According to ML-DFT-r2SCAN, Li2EuRuO4 (I-42m) has a ΔE_f of -2.09 eV/atom.
According to ML-DFT-r2SCAN, IrSc on amorphous HfO2 with 2 O/nm² between them (remark: a learned potential made the glass; this method failed a lab check) has a metal gate effective work function of 3.80 eV.